Estimated by a model fitted to DFT

surrogate r²SCAN+rVV10 run on CoAl(110)/ScRh3(110) stack finished: ideal work of separation = 4.56 J m⁻²
surrogate r²SCAN+rVV10 run on Nb21S8(100)/Mo3Si(100) stack finished: ideal work of separation = 3.93 J m⁻²
surrogate r²SCAN+rVV10 run on ScAl3(110)/K2PdCl6(110) stack (remark: this method failed a lab check: work of separation) finished: ideal work of separation = 2.05 J m⁻²
surrogate r²SCAN+rVV10 run on Ag2F(01-11)/PdCoO2(0001) stack finished: ideal work of separation = 2.57 J m⁻²
surrogate r²SCAN+rVV10 run on Ce(111) on La-ended La2SiO5(010) (X1 oxyorthosilicate structure) (remark: this method failed a lab check: a work of adhesion's change between two substrates) finished: ideal work of separation = 1.42 J m⁻²
surrogate r²SCAN+rVV10 run on Re(10-10)/fcc Co(100) stack finished: ideal work of separation = 4.58 J m⁻²
surrogate r²SCAN+rVV10 run on NbAs2(10-1)/Ti8C5(01-12) stack finished: ideal work of separation = 2.44 J m⁻²
surrogate r²SCAN+rVV10 run on Cmcm YGe(010) on Im-3m Cr(110) finished: ideal work of separation = 3.13 J m⁻²
surrogate r²SCAN+rVV10 run on Ni3Si(110)/TaGe2(0001) stack finished: ideal work of separation = 4.25 J m⁻²
surrogate r²SCAN+rVV10 run on VTc(110)/YRh2(110) stack finished: ideal work of separation = 4.66 J m⁻²
surrogate r²SCAN+rVV10 run on PdTe2(0001)/Mg2NF(101) stack (remark: this method failed a lab check: work of separation) finished: ideal work of separation = 0.53 J m⁻²
surrogate r²SCAN+rVV10 run on TaAs(001)/ScSe(100) stack finished: ideal work of separation = 2.02 J m⁻²
surrogate r²SCAN+rVV10 run on Co2MnSi(110)/KH(110) stack (remark: this method failed a lab check: work of separation) finished: ideal work of separation = 1.25 J m⁻²
surrogate r²SCAN+rVV10 run on P63/mmc Sr(10-11) on Im-3m Li(111) finished: ideal work of separation = 0.8 J m⁻²
surrogate r²SCAN+rVV10 run on Nb3Si2(100)/Fe3Al2Si4(010) stack finished: ideal work of separation = 4.15 J m⁻²
surrogate r²SCAN+rVV10 run on Na3OCl(110)/CdZnTe2(100) [zincblende (110)] stack finished: ideal work of separation = 0.82 J m⁻²